The following values are all machine-learning estimates of the named functional's results, rather than calculations or measurements. Some random noise has been added.

This section concerns substitutional Ga neighboring substitutional Te (GaSi–TeSi) in diamond cubic Si, whose pairing energy (positive if bound) for neutral defects in estimated HSE06 is 2.6 eV.
The binding energy (positive if they attract) (between neutral defects) for a defect pair of a Sb-on-O substitution and a Li interstitial in ordered Hf0.5Zr0.5O2 (Pc, monoclinic, alloy in an ordered configuration), according to estimated HSE06, is about 2.3 eV.
Note on a single Te atom replacing Si sitting between the VGe2 (CrSi2 type) film and the Si(110) surface (remark: an idealized interface): segregation energy (final minus initial energy as the dopant leaves the semiconductor interior for the best interface site) with estimated r2SCAN is -2.53 eV.
For a system consisting of the interface between Ru(0001) and Nb2O5(111) containing 4.0e14 O atoms per square centimetre (remark: not checked against measurements), the estimated r2SCAN relaxed work of separation (cost per unit area of detaching the film, with the impurity on the more favourable face) is 0.4 J m⁻².
Evaluating the interfacial segregation energy for Cl at an interstitial site at the interface of Ti3Cu4 (relaxed from COD 1525233) on Si(110) (remark: an idealized interface) with estimated r2SCAN gives -4.65 eV.
Density functional theory with estimated r2SCAN+rVV10 puts the relaxed separation work (lower of the values for leaving the impurity on the film or on the substrate) for Ag(001) on W-terminated WC(0001) with an amount of B equivalent to 3/4 ML between them (remark: this method has passed no lab check, and failed one on pairs that react) at 2.4 J m⁻².
The estimated HSE06 result for the incremental binding energy (separate cluster and interstitial minus the combined complex, all neutral) of a single Cu interstitial trapped by a single Se4V defect in α-Ge is 1.7 eV.
Result for a Pt substitutional on Si neighboring a C substitutional on Si in β-Si$_{3}$N$_{4}$ (P6$_{3}$/m, No. 176), estimated HSE06 level, complex binding energy (positive if bound) for neutral pair from neutral constituents: 1.89 eV.
In estimated r2SCAN, the relaxed separation energy per unit area associated with Ag(001) on TaSi2(11-21) with S at 10.4 atoms per nm² trapped beneath the film (remark: not checked against measurements) is about 0.7 J m⁻².
Based on estimated HSE06, the pair binding energy (positive = bound) for neutral defects for P on Ge's site next to W on Ge's site in diamond-cubic Ge (Fd-3m) is estimated at about 1.67 eV.
Estimated HSE06 E<sub>bind</sub> for neutral defects (positive means attraction) for the H<sub>O</sub>–As<sub>O</sub> center in beta-gallium oxide: about 0.0 eV.
System: the Ag interstitial at the interface of CaSi (CrB type) on SiGe(100) (remark: an idealized interface); functional: estimated r2SCAN; interface segregation energy (referenced to the dopant inside the semiconductor, negative if the best interface site attracts it): -1.8 eV.
In the estimated r2SCAN+rVV10 description of a layer of Mo(110) on a substrate of LaAlO3(10-14) with a sheet density of 7.4e14 Cl atoms per cm² sandwiched between them (remark: this method failed a lab check: a work of adhesion's change between two substrates), the relaxed work of separation (impurity left on the energetically preferred surface) is 0.2 J m⁻².
If you need the segregation energy (negative when the best interface site is more stable than a site inside the semiconductor) for substitutional As on the Si site at the buried interface of Zr2Cu-covered Si(100) (remark: an idealized interface), estimated r2SCAN gives -1.1 eV.
The short answer is that the estimated HSE06 interstitial detachment energy (cost of moving the added interstitial far from the cluster, all species neutral) for interstitial Au added to the InV complex in diamond cubic Si (Fd-3m) is 4.5 eV.
The table lists the estimated HSE06 binding energy (positive if they attract) (between neutral defects) for a vacancy–silver defect pair (V_{W}–Ag_{i}) in 2H-WSe2 as 2.0 eV.
